Neural-network predictions for possibly hypothetical materials (not first-principles results)

formula; space group; theory; refractive index along the c axis at 589 nm
TcK2F5Cl; #107; ML-r2SCAN+rVV10 shifted to the HSE06 gap; 1.59